formula  functional  work of adhesion W_adh for rigid separation [J m-2]
monolayer MoSi2N4 on Ag(111)  ML-r²SCAN+rVV10  0.45
ML arsenene in contact with TiTe₂  ML-r²SCAN+rVV10  0.25